Estimated by a model fitted to DFT

Q: What does ML-DFT-r2SCAN give for Nb interstitial migration in InP in F-43m (zinc-blende, q=+2)?
A: The migration barrier is 1.55 eV.

Task: estimate the estimated DFT-HSE06 result for the (Mg_{Ge}–Li_{i}) defect complex in α-quartz GeO2 in P3121.
Answer: binding energy (positive if they attract) (Mg_Ge(0) + Li_i(+1) → Mg_Ge–Li_i(+1)) 0.77 eV

Q: What does ML-DFT-HSE06 give for the (Zn_{Ge}–V_{Ge}) defect complex in diamond-cubic Ge?
A: The binding energy (positive if they attract) (Zn_Ge(-2) + v_Ge(0) + h⁺ → Zn_Ge–v_Ge(-1)) is 1.28 eV.

Task: estimate the ML-estimated DFT-HSE06 result for diffusion of Cd-site B via Cd vacancies in CdTe in F-43m (zinc-blende, q=-1).
Answer: migration barrier 2.13 eV

Task: estimate the estimated DFT-HSE06 result for the (Al_{In}–As_{In}) defect complex in cubic In2O3.
Answer: binding energy (positive if they attract) (Fermi level at the host's own trapped hole's level) -0.1 eV

Task: estimate the estimated DFT-r2SCAN result for Fe interstitial migration in Sc2O3 in Ia-3 (bixbyite, q=0).
Answer: migration barrier 0.93 eV

Q: What does estimated DFT-r2SCAN give for Cd interstitial migration in Al2O3 in C2/m (θ-phase, q=0)?
A: The migration barrier is 0.56 eV.

Q: What does estimated DFT-HSE06 give for the (Hf_{Si}–Na_{Si}) defect complex in sinoite (Si2N2O) (remark: shallow levels aren't counted)?
A: The transition level above valence band (-1/-2) is 2.79 eV.

Task: estimate the ML-DFT-HSE06 result for the (La_{Ga}–Mn_{i}) defect complex in zinc blende GaAs (remark: shallow levels aren't counted).
Answer: transition level above valence band (+1/0) 0.96 eV

Task: estimate the ML-predicted DFT-HSE06 result for Bi on C's site next to a vacancy of C in 4H-SiC in P63mc (remark: shallow levels aren't counted).
Answer: transition level below conduction band (-1/-2) 0.01 eV

Task: estimate the ML-DFT-r2SCAN result for diffusion of Zn-site Ge via Zn vacancies in ZnO in P63mc (wurtzite, q=-2).
Answer: migration barrier 1.3 eV

Task: estimate the ML-DFT-HSE06 result for the (I_{Se}–Re_{W}) defect complex in 2H-WSe2.
Answer: binding energy (positive if they attract) (I_Se(+1) + Re_W(-1) → I_Se–Re_W(0)) 0.53 eV